According to ML-DFT-r2SCAN, Be₃C₂O₇ (P2₁) (temperature: 300) has a κL (avg., isotopically pure, 300 K, r2SCAN-BTE) of 26.9 W/(m K).

According to ML-DFT-r2SCAN, RaHfSe₃ (Cc) (absolute temperature 300 K) has a monoisotopic lattice thermal conductivity of 0.75 W/(m K).

At the ML-DFT-r2SCAN level, MgBe₂S₃ (Imm2) (temperature: 300) shows a κL (avg., isotopically pure, 300 K, r2SCAN-BTE) of 30.2 W/(m K).

At the ML-r2SCAN+rVV10 level, K2SnSe3 (C2/m) (at 300 K) shows a monoisotopic lattice thermal conductivity of 0.65 W/(m K).

According to ML-DFT-r2SCAN, LiMnCrO₄ (P3₁21) has a κL (avg., isotopically pure, 300 K, r2SCAN-BTE) of 20.2 W/(m K).

At the ML-DFT-r2SCAN level, Mg₂C₃ (C2/m) shows a κL (avg., isotopically pure, 300 K, r2SCAN-BTE) of 14.3 W/(m K).

At the ML-DFT-r2SCAN level, TaGa₃Ag₃Ge₇O₂₂ (P1) shows a κL (avg., isotopically pure, 300 K, r2SCAN-BTE) of 1.24 W/(m K).

According to ML-r2SCAN+rVV10, NaInSe2 (I-42d) (temperature: 300) has a κL (avg., isotopically pure, 300 K, r2SCAN-BTE) of 1.30 W/(m K).